Rough figures, taken from calculations and perturbed at random.

Entry for migration of the Al(Au)–V(Au) pair in fcc Au (Fm-3m): approximate r2SCAN Arrhenius activation energy for diffusion = 1.04 eV.
Approximate r2SCAN predicts the Arrhenius activation energy for diffusion for migration of the Sn(Ir)–V(Ir) pair in fcc Ir (Fm-3m) to be 4.27 eV.
The approximate HSE06 data give the change in the band discontinuities (Si0.75Ge0.25 minus silicon) for the Si0.75Ge0.25/Si(110) heterostructure with an interfacial Ge or Si atom replaced by N (sheet concentration of 1.19×10¹⁴ atoms/cm²) (remark: another sort of site lies lower; the alloy is an ordered stand-in) as about 0.0 eV.
Entry for a lanthanum zirconate (110)/lead sulfide (110) heterostructure: approximate r2SCAN+rVV10 with HSE06 band edges ΔEv (La2Zr2O7 relative to PbS) = -1.95 eV.
For Be in place of Al or Ga at the interface of Al0.25Ga0.75As on GaAs(001) (1.56×10¹⁴ per cm²), the approximate HSE06 relative energy (Ga site in bulk-like GaAs vs. main interface site) is about 0.0 eV.
System: Si in place of Al, Ga or In at the interface of In0.5Al0.5P on In0.5Ga0.5P(001) (0.78×10¹⁴ per cm²); functional: approximate r2SCAN; energy of segregation to the interface from within In0.5Ga0.5P: 0.0 eV.
The entry for interstitial O paired with a substitutional Se atom in diamond cubic Si (Fd-3m) records the approximate HSE06 pair binding energy (neutral defects, energy cost of separating the pair) as -0.06 eV.
Approximate r2SCAN puts the energy of the lowest-lying structure found with net charge 0 and pair distance 4.44 Å, referenced to the closest pair for a Li atom occupying a Zn lattice site paired with a F atom occupying an O lattice site in InGaZnO4 (P2/m, ordered alloy) at 0.6 eV.
The EF − Ev at the interface obtained with approximate r2SCAN+rVV10 with HSE06 band edges for TaRu(110) on top of HgCdO2(100) (remark: this method failed a lab check: a barrier's change between two metals on one substrate) is about 1.66 eV.
